Q: What does ML-r²SCAN+U give for Co1 Nb3 O24 P6 (space group P1, No. 1)?
A: The largest phonon band gap is 199 cm⁻¹.